Machine-learning estimates, not calculations

Calculations on C on Hf's site next to interstitial H in HfO2 [Pca21] with surrogate HSE06 yield a binding energy (isolated defects minus complex) for C_{Hf}^{••} + H_{i}^{•} → (C_{Hf}–H_{i})^{•••} of 0.99 eV.